These calculated values have been blurred a little, so none is exact

Compound	Symmetry	Case	Functional	Remark	Result
β-silicon nitride	-	C_{N}-C_{N} associate	approximate HSE06 hybrid DFT	-	binding energy (positive if they attract) (C_N(-1) + C_N(-1) → C_N–C_N(-2)) -0.47 eV
4H-silicon carbide	-	V_{C}-O_{C} associate	approximate HSE06 hybrid DFT	-	binding energy (positive if they attract) (between neutral defects) 2.68 eV
alpha-aluminium oxide	#167	Zr_{Al}-Cl_{O} associate	approximate HSE06 hybrid DFT	Cl_O–Zr_Al(-2) has rearranged away from the named sites; the host may rearrange around Cl_O–Zr_Al(-2); some electrons of Cl_O–Zr_Al(-3) may be the host's own	transition level above valence band (-2/-3) 8.24 eV
IGZO	#10	W_{In}-Sn_{In} associate, chemically ordered alloy	approximate HSE06 hybrid DFT	Sn_In–W_In(+4) may not be converged	transition level above valence band (+4/+3) 1.91 eV
quartz (silicon dioxide)	#154	C_{O}-B_{Si} associate	approximate HSE06 hybrid DFT	B_Si–C_O(+3) may not be converged; the host may rearrange around B_Si–C_O(+3)	binding energy (positive if they attract) (Fermi level at the valence band's top) 5.48 eV
monoclinic zirconium oxide	#14	V_{Zr}-mediated La_{Zr} diffusion, q=-5	approximate r2SCAN meta-GGA	-	migration barrier (along [0 0 1]) 2.74 eV
bixbyite yttrium(III) oxide	#206	V_{O}-mediated S_{O} diffusion, q=0	approximate r2SCAN meta-GGA	At the highest saddle the closed shell isn't the lowest electronic state	migration barrier (in all three dimensions) 2.51 eV
beta-gallia	#12	V_{O} center	approximate HSE06 hybrid DFT	-	transition level above valence band (+2/0) 2.45 eV
monoclinic hafnium dioxide	#14	V_{Hf}-Nb_{Hf} associate	approximate HSE06 hybrid DFT	the host may rearrange around Nb_Hf–v_Hf(0); Nb_Hf–v_Hf can rearrange into a lower defect; the host may rearrange around v_Hf(0)	binding energy (positive if they attract) (between neutral defects) 2.4 eV
c-silicon	-	C_{i}-N_{Si} associate	approximate HSE06 hybrid DFT	-	binding energy (positive if they attract) (N_Si(0) + C_i(0) → N_Si–C_i(0)) 3.56 eV
HfSiO4	I41/amd	Y on Hf's site next to a vacancy of O	approximate HSE06 hybrid DFT	-	transition level above valence band (+1/-1) 3.3 eV
rock salt magnesia	#225	interstitial In diffusion, q=+1	approximate HSE06 hybrid DFT	-	migration barrier (in all three dimensions) 0.64 eV
zinc blende gallium(III) phosphide	#216	V_{P}-S_{P} associate	approximate HSE06 hybrid DFT	the host may rearrange around S_P–v_P(0); S_P–v_P can rearrange into a lower defect; v_P can rearrange into a lower defect	binding energy (positive if they attract) (Fermi level at mid-gap) 0.9 eV
wurtzite GaN	P63mc	Cd on Ga's site next to a vacancy of Ga	approximate HSE06 hybrid DFT	Cd_Ga–v_Ga can rearrange into a lower defect	binding energy (positive if they attract) (Cd_Ga(-1) + v_Ga(-2) → Cd_Ga–v_Ga(-3)) -0.5 eV
ordered ferroelectric Hf0.5Zr0.5O2	#7	interstitial Mg diffusion, q=+2	approximate r2SCAN meta-GGA	-	migration barrier (along [1 0 0]) 1.88 eV
2H-molybdenum(IV) sulfide	#194	V_{S}-O_{S} associate	approximate HSE06 hybrid DFT	-	transition level above valence band (0/-1) 1.16 eV
cubic Sc2O3	Ia-3	vacancy of O next to a vacancy of Sc	approximate HSE06 hybrid DFT	the host may rearrange around v_O–v_Sc(+2); the host may rearrange around v_Sc(+2); a lower state of v_Sc(+2) may be missing	binding energy (positive if they attract) (Fermi level at the host's own trapped hole's level) 0.35 eV
zinc blende gallium(III) arsenide	#216	H_{i}-Cu_{Ga} associate	approximate HSE06 hybrid DFT	-	binding energy (positive if they attract) (Cu_Ga(-1) + H_i(+1) → Cu_Ga–H_i(0)) 1.12 eV
cuprite dicopper oxide	#224	interstitial Ti diffusion, q=+2	approximate HSE06 hybrid DFT	At the lowest form or the saddle a carrier is only weakly bound, and spreads over much of the supercell; The lowest form's or the saddle's largest moves, in the smaller cell and then in HSE06, add up to over 0.8 Å, so HSE06's value is less sure; At the highest saddle the closed shell isn't the lowest electronic state	migration barrier (in all three dimensions) 1.62 eV
zinc blende Si0.5Ge0.5	-	P_{Si}-P_{Ge} associate, chemically ordered alloy	approximate HSE06 hybrid DFT	P_Ge–P_Si can rearrange into a lower defect	transition level above valence band (+1/0) 0.18 eV
orthorhombic disilicon dinitride oxide	#36	interstitial Sn diffusion, q=+2	approximate r2SCAN meta-GGA	-	migration barrier (along [0 0 1]) 0.62 eV
cassiterite (stannic oxide)	-	V_{Sn}-Sb_{Sn} associate	approximate HSE06 hybrid DFT	Sb_Sn–v_Sn can rearrange into a lower defect; v_Sn(-4) may not be converged; v_Sn can rearrange into a lower defect	binding energy (positive if they attract) (Fermi level at the conduction band's bottom) 1.71 eV
rutile germanium oxide	#136	interstitial Ag diffusion, q=+1	approximate HSE06 hybrid DFT	-	migration barrier (along [0 0 1]) 0.33 eV
bixbyite indium sesquioxide	-	H_{i}-V_{O} associate	approximate HSE06 hybrid DFT	the atom fills the vacancy	binding energy (positive if they attract) (v_O(+1) + H_i(+1) + e⁻ → v_O–H_i(+1)) 0.41 eV